Imm2 Cu2SnTe3(010) on Pn-3m Cu2O(111)
functional: ML-r²SCAN+rVV10
remark: this method failed a lab check
interface separation energy: 0.92 J/m²

GdGaO3(110)/NbGe2(0001) junction
functional: ML-r²SCAN+rVV10
remark: this method failed a lab check
interface separation energy: 1.84 J/m²

MgBr2(0001)/Ag5SbS4(110) junction
functional: ML-r²SCAN+rVV10
remark: this method failed a lab check
interface separation energy: 0.17 J/m²

Fm-3m YSb(100) on F-43m InAs(100)
functional: ML-r²SCAN+rVV10
remark: this method failed a lab check
interface separation energy: 1.03 J/m²

Ca2PI(10-14)/BaSnO3(100) junction
functional: ML-r²SCAN+rVV10
remark: this method failed a lab check
interface separation energy: 1.57 J/m²

Pnma MoO3(100) on I-42d SiO2(101), fit 3
functional: ML-r²SCAN+rVV10
remark: this method failed a lab check
interface separation energy: 1.17 J/m²

HfO2(010) [Pbca]/NdPO4(001) junction
functional: ML-r²SCAN+rVV10
remark: this method failed a lab check
interface separation energy: 1.69 J/m²

Pm-3m TmMg(111) on P63mc CdSe(10-10)
functional: ML-r²SCAN+rVV10
remark: this method failed a lab check
interface separation energy: 2.11 J/m²

La2Zr2O7(110)/PbSe(111) junction
functional: ML-r²SCAN+rVV10
remark: this method failed a lab check
interface separation energy: 0.45 J/m²

InP(110)/Cu(111) junction, fit 3
functional: ML-r²SCAN+rVV10
remark: this method failed a lab check
interface separation energy: 1.90 J/m²

Si2N2O(110)/AgInO2(01-12) junction
functional: ML-r²SCAN+rVV10
remark: this method failed a lab check
interface separation energy: 1.80 J/m²

TiGe2(001)/MoP(10-11) junction
functional: ML-r²SCAN+rVV10
remark: this method failed a lab check
interface separation energy: 3.43 J/m²

Zr(10-10)/CaWO4(112) junction
functional: ML-r²SCAN+rVV10
remark: this method failed a lab check
interface separation energy: 2.16 J/m²

InAs(110)/MgTiO3(10-14) junction
functional: ML-r²SCAN+rVV10
remark: this method failed a lab check
interface separation energy: 0.54 J/m²

orthorhombic CaSnO3(100)/body-centered cubic W(110) junction
functional: ML-r²SCAN+rVV10
remark: this method failed a lab check
interface separation energy: 3.40 J/m²

Cs2PtC2(10-10)/MnTiO3(0001) junction
functional: ML-r²SCAN+rVV10
remark: this method failed a lab check
interface separation energy: 0.70 J/m²

V3Ge(110)/Si(111) junction
functional: ML-r²SCAN+rVV10
remark: this method failed a lab check
interface separation energy: 4.35 J/m²

Ru(0001)/Ca3BN3(110) junction
functional: ML-r²SCAN+rVV10
remark: this method failed a lab check
interface separation energy: 1.73 J/m²

Fm-3m Pt(100) on R3m GeTe(11-20)
functional: ML-r²SCAN+rVV10
remark: this method failed a lab check
interface separation energy: 3.01 J/m²

Ge2ON2(110)/CdTe(110) junction
functional: ML-r²SCAN+rVV10
remark: this method failed a lab check
interface separation energy: 0.65 J/m²

Pm-3m ZrRh3(111) on P-3m1 Pd3P2S8(0001)
functional: ML-r²SCAN+rVV10
remark: this method failed a lab check
interface separation energy: 1.88 J/m²

Fm-3m NaF(100) on P63/mmc Ru(10-10), fit 4
functional: ML-r²SCAN+rVV10
remark: this method failed a lab check
interface separation energy: 0.66 J/m²

I4/mcm W5Si3(101) on F-43m GaN(110)
functional: ML-r²SCAN+rVV10
remark: this method failed a lab check
interface separation energy: 2.79 J/m²

SiGe(110)/Ag3Sn(100) junction
functional: ML-r²SCAN+rVV10
remark: this method failed a lab check
interface separation energy: 1.66 J/m²

CaAg(001)/cubic SrZrO3(100) junction, fit 4
functional: ML-r²SCAN+rVV10
remark: this method failed a lab check
interface separation energy: 1.33 J/m²

Mo3Ge(100)/HgS(100) [F-43m] junction
functional: ML-r²SCAN+rVV10
remark: this method failed a lab check
interface separation energy: 2.73 J/m²

HfTe5(010)/Cu2CoGeTe4(001) [I-4] junction
functional: ML-r²SCAN+rVV10
remark: this method failed a lab check
interface separation energy: 0.31 J/m²

Sn(100)/Cu2O(110) junction
functional: ML-r²SCAN+rVV10
remark: this method failed a lab check
interface separation energy: 1.34 J/m²

P6/mmm SrPd5(10-10) on R-3m Sb(0001)
functional: ML-r²SCAN+rVV10
remark: this method failed a lab check
interface separation energy: 2.37 J/m²

Be(0001)/hexagonal MoS2(0001) junction
functional: ML-r²SCAN+rVV10
remark: this method failed a lab check
interface separation energy: 0.33 J/m²

Nb2C(100)/ZnTe(110) junction
functional: ML-r²SCAN+rVV10
remark: this method failed a lab check
interface separation energy: 1.93 J/m²

P4/nmm ZrSiS(001) on F-43m ZnSe(110)
functional: ML-r²SCAN+rVV10
remark: this method failed a lab check
interface separation energy: 0.24 J/m²